Machine-learning estimates, not calculations

{"compound": "F-43m GaSb(110) on I-42d CdSnAs2(110)", "method": "ML-predicted r²SCAN+rVV10", "work of separation [J/m²]": 1.38}
{"compound": "C2/m CuAl(11-2) on P4/nmm SrHCl(001)", "method": "ML-predicted r²SCAN+rVV10", "remark": "this method failed a lab check: work of separation", "work of separation [J/m²]": 0.38}
{"compound": "Fm-3m ZrN(100) on Fm-3m LiCl(100)", "method": "ML-predicted r²SCAN+rVV10", "remark": "this method failed a lab check: work of separation", "work of separation [J/m²]": 0.56}
{"compound": "film of Ir3Ge7(100) on Co2MnGa(100)", "method": "ML-predicted r²SCAN+rVV10", "work of separation [J/m²]": 3.33}
{"compound": "film of ScPO4(110) on Rb2HgO2(001)", "method": "ML-predicted r²SCAN+rVV10", "work of separation [J/m²]": 0.29}
{"compound": "F-43m CdSe(100) on I4/mmm PbF4(001)", "method": "ML-predicted r²SCAN+rVV10", "work of separation [J/m²]": 0.79}
{"compound": "film of TiAl3(001) on Nb3Pt(110)", "method": "ML-predicted r²SCAN+rVV10", "work of separation [J/m²]": 4.07}
{"compound": "film of ThGe(100) on IrO2(110)", "method": "ML-predicted r²SCAN+rVV10", "work of separation [J/m²]": 3.67}
{"compound": "film of MgB2(10-11) on SnF3(110)", "method": "ML-predicted r²SCAN+rVV10", "remark": "this method failed a lab check: work of separation", "work of separation [J/m²]": 2}
{"compound": "P63/mmc Nb2GaC(0001) on R-3 CaSnO3(01-12)", "method": "ML-predicted r²SCAN+rVV10", "remark": "this method failed a lab check: work of separation", "work of separation [J/m²]": 2.85}
{"compound": "film of cubic TaN(100) on AuSn4(110)", "method": "ML-predicted r²SCAN+rVV10", "work of separation [J/m²]": 1.15}
{"compound": "film of Mo3Ga(100) on AuI(001)", "method": "ML-predicted r²SCAN+rVV10", "remark": "this method failed a lab check: work of separation", "work of separation [J/m²]": 1.72}
{"compound": "NiAl(110) in contact with Mg-terminated MgB2(0001) (aluminium diboride type)", "method": "ML-predicted r²SCAN+rVV10", "remark": "this method has passed no lab check, and failed one on pairs that react", "work of separation [J/m²]": 2.56}
{"compound": "Ni(111) on LaInO3(010) (orthorhombic perovskite structure)", "method": "ML-predicted r²SCAN+rVV10", "remark": "this method failed a lab check: a work of adhesion's change between two substrates", "work of separation [J/m²]": 2.2}
{"compound": "film of SmRh(111) on TiPtGe(100)", "method": "ML-predicted r²SCAN+rVV10", "remark": "this method failed a lab check: work of separation", "work of separation [J/m²]": 3.34}
{"compound": "film of Si(111) on K2Se3(110)", "method": "ML-predicted r²SCAN+rVV10", "work of separation [J/m²]": 1.43}
{"compound": "film of Dy(10-10) on Ac(100)", "method": "ML-predicted r²SCAN+rVV10", "work of separation [J/m²]": 1.53}
{"compound": "film of BaNiF6(10-10) on AgTcO4(112)", "method": "ML-predicted r²SCAN+rVV10", "work of separation [J/m²]": 0.52}
{"compound": "film of Mg3NF3(100) on MgAl2O4(100)", "method": "ML-predicted r²SCAN+rVV10", "work of separation [J/m²]": 1.46}
{"compound": "film of Ti2O(0001) on MnPS3(001)", "method": "ML-predicted r²SCAN+rVV10", "remark": "this method failed a lab check: work of separation", "work of separation [J/m²]": 3.44}
{"compound": "AgMg(110) on LaInO3(010) (orthorhombic perovskite structure)", "method": "ML-predicted r²SCAN+rVV10", "remark": "this method failed a lab check: a work of adhesion's change between two substrates", "work of separation [J/m²]": 2.57}
{"compound": "film of body-centered cubic W(100) on Co2B(101)", "method": "ML-predicted r²SCAN+rVV10", "work of separation [J/m²]": 5.6}
{"compound": "film of Pt(100) on CoGa(111)", "method": "ML-predicted r²SCAN+rVV10", "work of separation [J/m²]": 4.44}
{"compound": "film of Nb4AlC3(0001) on Ge2Sb2Te5(0001)", "method": "ML-predicted r²SCAN+rVV10", "remark": "this method failed a lab check: work of separation", "work of separation [J/m²]": 2.36}